These calculated values have been blurred a little, so none is exact

hexagonal La2O3 in P-3m1, Y replacing a La atom paired with interstitial O by approximate HSE06 => +2/0 ionization level above the VBM 0.92 eV
HfZrO4 in Pc, complex of substitutional Sr on the Hf site and La occupying one Zr site at nearest-neighbour separation, an ordered alloy by approximate HSE06 (remark: the host may rearrange around La_Zr–Sr_Hf(+2); the host may rearrange around La_Zr–Sr_Hf(+1)) => ε(+2/+1) measured down from the conduction band edge 5.39 eV
β-Si3N4 in P63/m, C-on-N substitution as a nearest neighbour of Ti at a site normally held by Si by approximate HSE06 => ε(-1/-2) referenced to the valence band edge 5.04 eV
HfO2 in Pca21, nearest-neighbour pair of Sc at a site normally held by Hf and Al at a site normally held by Hf by approximate HSE06 => complex binding energy for total charge -2 -0.32 eV